According to ML-r2SCAN, amorphous Fe47Co25Hf28 (remark: a learned potential made the glass; the modulus is about 15% above a fully relaxed glass's) has a Young's modulus of 130 GPa.